Surrogate-model predictions

{"formula": "tetragonal Nb5Si3(101) on a hexagonal GaN(11-20) substrate", "xc": "ML-estimated r2SCAN+rVV10", "remark": "this method failed a lab check: work of separation", "interfacial work of separation [J m⁻²]": 2.83}
{"formula": "cubic Sr3SnO(110) on a trigonal Ni2In3(01-11) substrate", "xc": "ML-estimated r2SCAN+rVV10", "interfacial work of separation [J m⁻²]": 1.08}
{"formula": "Cmcm TlI(001) on Fd-3m Si(110)", "xc": "ML-estimated r2SCAN+rVV10", "interfacial work of separation [J m⁻²]": 0.7}
{"formula": "fluorite-type PtIn2(110) on a tetragonal WSi2(001) substrate", "xc": "ML-estimated r2SCAN+rVV10", "interfacial work of separation [J m⁻²]": 2.34}
{"formula": "rhombohedral LaAlO3(0001) on a trigonal SrMg2As2(10-11) substrate", "xc": "ML-estimated r2SCAN+rVV10", "interfacial work of separation [J m⁻²]": 0.73}
{"formula": "β-WP2(111) on a cubic YbHg(111) substrate", "xc": "ML-estimated r2SCAN+rVV10", "interfacial work of separation [J m⁻²]": 2.32}
{"formula": "Pnma Co2Si(100) on Fm-3m NaBr(110)", "xc": "ML-estimated r2SCAN+rVV10", "remark": "this method failed a lab check: work of separation", "interfacial work of separation [J m⁻²]": 0.78}
{"formula": "MoSi2-type TaNi2(001) on a hexagonal TaB2(0001) substrate", "xc": "ML-estimated r2SCAN+rVV10", "interfacial work of separation [J m⁻²]": 5.33}
{"formula": "orthorhombic SrCaGe(001) on an orthorhombic AlGaN2(100) [wurtzite (11-20)] substrate", "xc": "ML-estimated r2SCAN+rVV10", "interfacial work of separation [J m⁻²]": 1.19}
{"formula": "tetragonal Sn(100) on an AuCu3-type TmIn3(111) substrate", "xc": "ML-estimated r2SCAN+rVV10", "interfacial work of separation [J m⁻²]": 1.37}
{"formula": "I4/mcm W5Si3(110) on P63/mmc Be(0001)", "xc": "ML-estimated r2SCAN+rVV10", "interfacial work of separation [J m⁻²]": 3.99}
{"formula": "Cmcm ZrTe5(010) on I-42d CdSnAs2(101)", "xc": "ML-estimated r2SCAN+rVV10", "remark": "this method failed a lab check: work of separation", "interfacial work of separation [J m⁻²]": 0.29}